Estimated by a model fitted to DFT

| Crystal | Method | Remark | Work of separation [J/m²] |
|---|---|---|---|
| P63/mcm Ti5Si3(10-10) on Fm-3m ScB12(110) | estimated r2SCAN+rVV10 | - | 5.2 |
| Pnma Cr3C2(100) on Cmc21 Ca3Ti2O7(100) | estimated r2SCAN+rVV10 | this method failed a lab check: work of separation | 1.5 |
| CdP2(100) (Pna21) on CuAlS2(110) (I-42d) | estimated r2SCAN+rVV10 | - | 0.79 |
| Hf(10-11) (P63/mmc) on Co2FeSi(110) (Fm-3m) | estimated r2SCAN+rVV10 | - | 4.26 |
| LaMg(110) (Pm-3m) on BaHCl(001) (P4/nmm) | estimated r2SCAN+rVV10 | this method failed a lab check: work of separation | 0.37 |
| P63/mmc TaS2(0001) on Cmcm VB(010) | estimated r2SCAN+rVV10 | - | 2.96 |
| Cu(100) (Fm-3m) on Ta(100) (Im-3m) | estimated r2SCAN+rVV10 | - | 3.8 |
| HfSi2(001) (Cmcm) on BaTiF6(11-20) (R-3m) | estimated r2SCAN+rVV10 | this method failed a lab check: work of separation | 0.61 |
| MoTe2(0001) (P63/mmc) on Na3OCl(110) (Pm-3m) | estimated r2SCAN+rVV10 | - | 0.29 |
| SrNb4O6(001) (P4/mmm) on NiMnSb(100) (F-43m) | estimated r2SCAN+rVV10 | - | 2.25 |
| Hf5Te4(110) (I4/m) on La(0001) (P63/mmc) | estimated r2SCAN+rVV10 | - | 1.56 |
| P4/mmm NbRu(110) on Fd-3m HfMo2(100) | estimated r2SCAN+rVV10 | - | 5.08 |
| Rh(001) bonded to Ti-terminated Ti5Si3(10−11) | estimated r2SCAN+rVV10 | this method has passed no lab check, and failed one on pairs that react | 5.87 |
| SrSn2As2(0001) (R-3m) on TbHg(100) (Pm-3m) | estimated r2SCAN+rVV10 | - | 1.65 |
| TaN(10-11) (P-62m) on SrMoO4(001) (I41/a) | estimated r2SCAN+rVV10 | this method failed a lab check: work of separation | 1.56 |
| LaSb(100) (Fm-3m) on Ir(111) (Fm-3m) | estimated r2SCAN+rVV10 | - | 2.79 |